Surrogate-model predictions

According to ML-predicted HSE06, a nearest-neighbor pair of a Mn interstitial and Li replacing a Zn atom in wurtzite ZnO (P63mc) (remark: shallow levels aren't counted) has a ε(+2/+1) above the valence band maximum of 1.32 eV.
At the ML-estimated HSE06 level, substitutional Sn on the Al site next to an extra Cu atom between lattice sites in α-Al2O3 shows a complex binding energy for total charge -2 of 0.82 eV.
According to ML-HSE06, substitutional boron on the silicon sublattice paired with an iron atom at an interstitial site in SiGe, ordered as zinc blende (the real alloy is random) has an energy lowering upon pairing, B_Si(-1) + Fe_i(+1) → B_Si–Fe_i(0) of 0.53 eV.
At the ML-predicted HSE06 level, the F_Se-Te_Se complex in sphalerite ZnSe shows a binding energy (positive if they attract) (F_Se(+1) + Te_Se(0) → F_Se–Te_Se(+1)) of 0.29 eV.
At the estimated HSE06 level, nitrogen migration by the interstitial mechanism in HfO2 (P21/c) (monoclinic, charge +3) shows a migration barrier of 1.94 eV.
At the ML-estimated HSE06 level, O in place of one C atom beside Bi at a C site in diamond shows a binding energy (positive if they attract) (between neutral defects) of 5.08 eV.
At the estimated HSE06 level, the Ag_Sc-Y_Sc pair in cubic Sc2O3 (Ia-3) shows a binding energy (attraction positive) for Ag_Sc(+1) + Y_Sc(+1) → Ag_Sc–Y_Sc(+2) of 0.2 eV.
At the surrogate HSE06 level, a W atom occupying a Zr site beside Cl at an O site in baddeleyite (ZrO2) (remark: shallow levels aren't counted) shows a +5/+3 charge-state transition energy above the VBM of 0.19 eV.
According to estimated r2SCAN, P substituting O and migrating via a O vacancy, q = -1 in In2O3 (Ia-3) (bixbyite) has a migration barrier of 2.79 eV.
According to surrogate HSE06, a Se atom occupying a Si site beside Ga on the Si site in silicon has a binding energy (attraction positive) for Ga_Si(-1) + Se_Si(+1) → Ga_Si–Se_Si(0) of 0.99 eV.
At the ML-predicted HSE06 level, a nearest-neighbor pair of a C vacancy and a Bi atom occupying a Si site in 4H-SiC (P63mc) (remark: shallow levels aren't counted) shows a location of ε(+1/0) above the valence band edge of 1.72 eV.
At the surrogate HSE06 level, Mn at an interstitial site and one Al atom in place of a host Zr atom side by side in Hf0.5Zr0.5O2 in hafnia's polar orthorhombic form, with Hf and Zr in alternate (001) planes (remark: shallow levels aren't counted) shows a +4/+3 charge-state transition energy above the VBM of 0.91 eV.